# Estimates from a network trained on simulations for real and hypothetical materials (not calculations)

ordered K0.25Na0.75Li3SiO4 in No. 87 by ML-r²SCAN -> high-frequency dielectric constant ε_∞ (r2SCAN) 2.54
Co3Ni12Pt in No. 81 by ML-r²SCAN -> plasma frequency ω_p 5.44 eV
PtCoO2(01-12) [R-3m]/BN(0001) [P63/mmc] contact by ML-r2SCAN+rVV10 with HSE06 band edges (remark: this method failed a lab check) -> Φ_Bn 3.51 eV
Ti in No. 191, single ruthenium impurity atom by ML-r²SCAN -> solution enthalpy referenced to the pure solute element -0.37 eV
Ti12Ga6B27Rh2Au3 in P21/m, (100) surface by ML-r²SCAN -> electron work function 4.71 eV
La2O7Zr2 pyrochlore by ML-DD-RSH-CAM with spin-orbit coupling -> estimated bandgap 6.79 eV
Ag3AuO2 in R-3m, (02-21) surface, from the bulk band edges by ML-HSE06 -> ionization energy 6.05 eV
Cs3O3SeV in No. 47 by ML-PBE0 -> optical dielectric constant 2.92
W2Sb in Pbcn, W migration by the vacancy mechanism, path: the easiest by ML-r2SCAN on a learned potential's paths -> migration barrier E_m 2.37 eV
Hf8PC4I4Br2 in I4mm by ML-r2SCAN+D4 -> compression modulus 53 GPa
Fm-3m Ag(110) on R-3m KLaTe2(0001), fit 3 by ML-r2SCAN+rVV10 with HSE06 band edges (remark: this method failed a lab check) -> Φ_Bn 1.63 eV
FeGdSi2 in No. 11 by ML-r²SCAN -> shear modulus μ 75 GPa
BaCrCuTe3 in No. 63 by ML-r2SCAN+rVV10 -> estimated bandgap 0.00 eV
Ca7CdIn4O14 in No. 5, Lu incorporated on the Cd sublattice by ML-DD-RSH-CAM (remark: further charges may be stable) -> (+/0) charge transition level above the VBM 5.01 eV
Ba26ScO26N in I4mm, (001) surface by ML-r²SCAN -> ionization energy 2.13 eV
Ca2Ga3O14Si2YZr in No. 5 by ML-HSE06 -> low-frequency dielectric constant 17.0
Bi in No. 225, single gold impurity atom by ML-r²SCAN -> solution enthalpy referenced to the pure solute element 0.40 eV
SrSc2Pd3 in P4/mmm by ML-r²SCAN -> ρ(300 K) 14.7 μΩ cm
Ca5O6Sr in No. 12, S incorporated on the O sublattice, under the most favorable growth conditions for the defect by ML-r2SCAN with HSE06 band edges (remark: further charges may be stable) -> E_form (E_F at midgap) 1.87 eV
Mg-Si-O-N glass (cation ratio Mg:Si = 70:30, N/(N+O) = 0.11) by ML-HSE06 (remark: a learned potential made the glass) -> estimated E_gap (incl. tail states) 4.20 eV
(1 1 6) CuRh4Y surface in No. 139 by ML-RPBE -> RPBE adsorption energy of CO -2.15 eV
Ga4Sb4Si3Te7Zn in No. 2 by ML-r²SCAN -> shear modulus μ 17.9 GPa
amorphous Hf68Al21Ba11 oxynitride with 15% N by ML-r2SCAN+rVV10 (remark: a learned potential made the glass) -> Young's modulus (Y) 129 GPa
Co4Ge3 in No. 131 by ML-r²SCAN -> estimated bandgap 0.00 eV